Hf3AuO6F2 (Pcca); ML-r2SCAN+U; hole density-of-states effective mass 6.3 m_e
rhombohedral K3MnCr3S8 (No. 166); ML-r²SCAN; hole density-of-states effective mass 5.1 m_e
tetragonal Ba8AgP5 (No. 115); ML-r2SCAN+rVV10; hole density-of-states effective mass 2.98 m_e
Rb15Pu3UBi9S30 (R-3m); ML-r2SCAN+rVV10; hole density-of-states effective mass 5.6 m_e
orthorhombic LaCrNbO6 (No. 35); ML-r2SCAN+U; hole density-of-states effective mass 4.3 m_e
rhombohedral Cs2RbPuV2S6 (No. 148); ML-r²SCAN; hole density-of-states effective mass 5.9 m_e
monoclinic FeSb2O6F (No. 15); ML-r²SCAN; hole density-of-states effective mass 6.2 m_e
Rb3TaO4 (I-43m); ML-r²SCAN; hole density-of-states effective mass 18.2 m_e
monoclinic Sr3OS2 (No. 15); ML-r2SCAN+rVV10; hole density-of-states effective mass 2.94 m_e
tetragonal NH4ReO4 (No. 88); ML-r2SCAN+rVV10; hole density-of-states effective mass 18.1 m_e
Li3TaO4 (I-43m); ML-r²SCAN; hole density-of-states effective mass 15.5 m_e
monoclinic Pt2O2Te3Se4Cl8 (No. 9); ML-r2SCAN+U+rVV10; hole density-of-states effective mass 4.2 m_e
orthorhombic LiNiRuO4 (No. 74); ML-r2SCAN+U; hole density-of-states effective mass 2.73 m_e
rhombohedral cadmium metastannate (CdSnO3) (No. 161); ML-r²SCAN; hole density-of-states effective mass 9.0 m_e
triclinic H21C22BrN4O6 (No. 2); ML-r2SCAN+rVV10; hole density-of-states effective mass 9.3 m_e
Pr2GeAt2 (R-3m); ML-r2SCAN+rVV10; hole density-of-states effective mass 2.51 m_e